Estimates, from a fitted model

Columns: ML-estimated band gap [electronvolts]; ML-estimated atomic volume [Å³/atom]
YTaO3.5S0.5 = 3.09, 13.65
Hg₃As₀.₉₅P₀.₀₅Se₄I = 2.14, 28.6
Cd1 Ge1 Li2 Se4 [#121] = 2.16, 24.2
Ba1 Mo1 Sb2 Se6 = 0.99, 27.3
Tl5Te2.2Se0.8 [I4/mcm] = 0.24, 30.9
Ca0.1Eu0.9Cd2Sb2 = 0.53, 29.5
O8 Se3 Zn2 = 4.36, 13.90
Cu1 P1 Pb1 S3 = 1.88, 21.7
Zn₀.₉₄Fe₀.₀₆O = 3.32, 12.00
KInSn0.99Ge0.01S4 = 2.50, 28.1
Ag7 Se5 Sn1 Zr1 = 0.79, 22.0
Ba0.8Sr0.2Na2SnO4 = 3.70, 15.23
Pd₀.₁₉₄Pt₀.₇₇₆S₂ = 0.77, 18.36
Cu3 O7 Se1 Si1 = 2.74, 11.90
O1 Sb1 Tb1 Te2 = 0.56, 25.5
HoSnO3 = 3.24, 14.57
Br6 K2 Lu1 Rb1 = 5.46, 36.6
Ca2 K1 O10 Ta3 = 3.91, 13.80
TlAl₀.₇₅B₀.₂₅Se₃ = 1.75, 27.3
Zn₀.₈Mn₀.₂V₂O₆ = 1.70, 12.24
MgAl₂Se₀.₂S₃.₈ = 4.17, 19.49
Zn₂.₇₃Al₀.₁₈N₁.₈₄C₀.₁₆ [#206] = 1.86, 11.54
Eu0.8Sr0.2CuSF = 2.20, 17.02
Sc2Si3N6 = 3.99, 10.98
AgI0.8Cl0.2 = 2.53, 31.0
Br1 O2 Sb1 Sr1 = 3.44, 20.3
Pb₀.₃Eu₀.₇S = 1.39, 26.3
La2Bi2CrO9 = 2.13, 15.23
Na₀.₉K₀.₁AuS₂O₈ = 2.55, 13.68
Sn₀.₉₂Ge₀.₀₈S = 1.16, 24.4
La1 O6 Sr2 Ta1 = 4.58, 14.90
K1 O2 Tl1 = 2.48, 15.71